compound; space group; theory; longitudinal piezoelectric g constant maximised over direction [mV m/N]
Cd2HgTe3 (cadmium mercury telluride); Cc, no. 9; ML-r²SCAN+rVV10 and r²SCAN; 22
AgBiF8Ge2; I422, no. 97; ML-r²SCAN and HSE06; 81
AgIn3P2Te2; P-4m2; ML-r²SCAN+rVV10 and r²SCAN; 14
ordered Mg0.8Hg0.2Te; P63mc, no. 186; ML-r²SCAN+rVV10 and r²SCAN; 76
Al4CeNa6O17Zr3; P1, no. 1; ML-DFT-r2SCAN; 31
Sr2Si5N8; Cc; ML-DFT-r2SCAN; 9
BiO8P2Sc; I-4m2, no. 119; ML-DFT-r2SCAN; 32
InS3SeTlZn; P1, no. 1; ML-r²SCAN+rVV10 and r²SCAN; 87
ordered Hg0.25Cd0.75Te; Amm2, no. 38; ML-r²SCAN+rVV10 and r²SCAN; 22
Ca2NO3Ta; Cmc21, no. 36; ML-DFT-r2SCAN; 106
Ni2GaTaO6; P212121; ML-r²SCAN+U and HSE06; 17
TmCd2AlO4 (thulium cadmium aluminum oxide); I-42m, no. 121; ML-DFT-r2SCAN; 66
CsLaMnS3; Pna21; ML-r²SCAN+rVV10 and r²SCAN; 51
ordered Mg0.25Cd0.75Se; Amm2, no. 38; ML-r²SCAN+rVV10 and r²SCAN; 81
Tl3VO4 (thallium vanadium oxide); I-43m, no. 217; ML-r²SCAN+rVV10 and r²SCAN; 189
AsCuKO4; I-4, no. 82; ML-DFT-r2SCAN; 131
BGeN4P; R3, no. 146; ML-DFT-r2SCAN; 21
AgCd2AlO4 (silver cadmium aluminum oxide); I-42m, no. 121; ML-DFT-r2SCAN; 117
MgNaO6WY; P21, no. 4; ML-DFT-r2SCAN; 25
Zn5TeS4; R3m; ML-r²SCAN+rVV10 and r²SCAN; 17
La5Ti4O16; P1; ML-r²SCAN+U and PBEsol+U; 61
BaCaZnSb2 (barium calcium zinc antimonide); Cmc21, no. 36; ML-r²SCAN+rVV10 and r²SCAN; 87
Al2MnSeTe3; P1, no. 1; ML-r²SCAN and HSE06; 27
H9C8N4O2; Cc, no. 9; ML-r²SCAN+rVV10 and r²SCAN; 126
GaInMgS3Te; P1, no. 1; ML-r²SCAN+rVV10 and r²SCAN; 87
Pb3Mg3(TeO6)(PO4)2; P321; ML-DFT-r2SCAN; 74
Ca3Y2Sb4 (calcium yttrium antimonide); Pc, no. 7; ML-r²SCAN+rVV10 and r²SCAN; 32
FeS3O9; Cc; ML-r²SCAN+U and HSE06; 131
RbTeOF5; P1; ML-DFT-r2SCAN; 156
Bi2NiSnO6 (bismuth nickel tin oxide); R3, no. 146; ML-DFT-r2SCAN; 102
NaNp3Rb4S10Sc2; I-4m2, no. 119; ML-r²SCAN and PBEsol+U; 21
Al4Ba4P3Te16; C2, no. 5; ML-r²SCAN+rVV10 and r²SCAN; 108